Estimates, from a fitted model

For each compound: ML-estimated C_44 [GPa]; ML-estimated thermal conductivity [W/m·K]; ML-estimated Debye temperature [K]; ML-estimated volume modulus [GPa]; ML-estimated heat of formation [eV/atom]
F5Sb = 10.1 2.6 234 14 -2.26
K2AgBiCl6 = 7.8 0.42 169 25 -1.45
Cu4P2O = 31.9 5.8 275 110 -0.39
F = 1.66 2.3 157 4.0 -0.22
BAu = 54 37 255 160 0.19
Ba5Mg2Cl3F11 = 26.9 1.9 303 56 -3.83
InNi2Cl = 28.6 20 223 67 -0.49
HoBi0.92Sn0.08 = 23.4 12 192 61 -1.02
CuN0.9O2.1 = 17.0 2.4 271 27 -0.26
MoGa2 (P6/mmm) = 65 15 365 140 -0.16
Tl3Sb0.08As0.92S3 = 8.0 0.39 120 21 -0.35
Pd0.95Pt0.05 = 75 64 273 200 -0.02
Cs3Rb3HoBr9 = 5.0 0.46 124 12 -2.12
AlAsSe4 = 18.8 1.7 180 19 -0.46
BaSi3 = 31.1 9 337 45 -0.35
Cs2Cr2NHO10 = 8.6 1.1 209 19 -1.55